Properties predicted by machine learning (not calculations)

Within ML-r2SCAN+rVV10 with HSE06 band edges, Cr on Ga's site in Ga2Te3 in Cc (remark: further charges may be stable) is found to have a (0/-1) defect level above the top of the valence band of 0.55 eV.
Within ML-HSE06, the calcium zirconium nitride CaZrN2 in R-3m is found to have an electronic dielectric constant of 7.54.